Machine-learning estimates, not calculations

Formula; Method; Remark; Work of separation [J/m²]
Sr(101̄1) covered by CoGa(110); surrogate r2SCAN+rVV10; -; 2.05
Pm-3m SrTl(110) on I-42d MgGeAs2(001); surrogate r2SCAN+rVV10; this method failed a lab check: work of separation; 1.47
P4/nmm PaAs2(001) on Pnma ThS2(100); surrogate r2SCAN+rVV10; this method failed a lab check: work of separation; 1.05
PbBr₂(100) covered by V₃S(110); surrogate r2SCAN+rVV10; this method failed a lab check: work of separation; 0.79
LaCu₂(0001) covered by Ru₇B₃(0001); surrogate r2SCAN+rVV10; -; 3.84
Pm-3m ScAl3(110) on R-3m PdCoO2(01-12); surrogate r2SCAN+rVV10; -; 2.86
interface between Pb(001) and C-terminated Ti₃AlC(001); surrogate r2SCAN+rVV10; this method has passed no lab check, and failed one on pairs that react; 1.58
Ccce AuSn4(010) on P21/c Ba3P14(010); surrogate r2SCAN+rVV10; this method failed a lab check: work of separation; 0.47
TaO₂(100) covered by Bi₂Ru₂O₇(111); surrogate r2SCAN+rVV10; -; 1.93
Hf(0001) covered by Fe(100); surrogate r2SCAN+rVV10; -; 5.09
VB₂(101̄2) covered by Ti₂C(100); surrogate r2SCAN+rVV10; -; 5.09
Pm-3n W(100) on F-43m BeTe(100); surrogate r2SCAN+rVV10; this method failed a lab check: work of separation; 2.41
NaI(100) covered by TbAs(100); surrogate r2SCAN+rVV10; this method failed a lab check: work of separation; 0.34
P4/mcc NbTe4(111) on R-3c GaF3(0001); surrogate r2SCAN+rVV10; this method failed a lab check: work of separation; 0.73
tetragonal HfO₂(101) covered by ZnGeN₂(100); surrogate r2SCAN+rVV10; -; 1.87
interface between Rh(111) and MgSiN₂(100); surrogate r2SCAN+rVV10; this method failed its lab check; 2.61
AlAs(111)B covered by Gd₂BiO₂(101); surrogate r2SCAN+rVV10; this method failed a lab check: work of separation; 1.52
Fm-3m Pd(111) on Fdd2 PtF4(100); surrogate r2SCAN+rVV10; this method failed a lab check: work of separation; 1.34
CaPtO₃(010) covered by TiC(100); surrogate r2SCAN+rVV10; this method failed a lab check: work of separation; 1.81
Sb₂Te₃(0001) covered by Tm(0001); surrogate r2SCAN+rVV10; this method failed a lab check: work of separation; 1.91
WSe₂(0001) covered by ScRh₃(100); surrogate r2SCAN+rVV10; this method failed a lab check: work of separation; 1.48
I41/amd Zr9S2(101) on P63/mmc NiAs(10-10); surrogate r2SCAN+rVV10; -; 3.6
Pm-3m NiAl(110) on I4/mcm Ta2Ni(110); surrogate r2SCAN+rVV10; -; 4.2
PrHg(110) covered by MoSi₂(101); surrogate r2SCAN+rVV10; -; 2.57